Estimated by a model fitted to DFT

formula; method; remark; result
tetragonal Mo5Si3(100) on anti-K2NiF4-type Ca4P2O(001); ML-r²SCAN+rVV10; this method failed a lab check: work of separation; work of separation (WoS) 2.07 J/m^2
MAX-phase Zr2InN(10-10) on t-ZrO2(101); ML-r²SCAN+rVV10; this method failed a lab check: work of separation; work of separation (WoS) 1.03 J/m^2
Ir(111) on B-ended Ta2B(001) (CuAl2 structure); ML-r²SCAN+rVV10; this method has passed no lab check, and failed one on pairs that react; interfacial cleavage energy 5.24 J/m^2
hexagonal YCuO2(11-22) on cubic PbS(100); ML-r²SCAN+rVV10; -; work of separation (WoS) 0.84 J/m^2
tetragonal Fe2B(001) on cubic Ta3Al2C(100); ML-r²SCAN+rVV10; -; work of separation (WoS) 4.45 J/m^2
W5Si3-type V5Si3(100) on tetragonal MoO2(100); ML-r²SCAN+rVV10; -; work of separation (WoS) 3.28 J/m^2
Pm-3m HoMg(100) on Fm-3m MnSe(100); ML-r²SCAN+rVV10; this method failed a lab check: work of separation; work of separation (WoS) 2.2 J/m^2
trigonal Ti2O(0001) on hexagonal Ru2B3(10-11); ML-r²SCAN+rVV10; -; work of separation (WoS) 5.9 J/m^2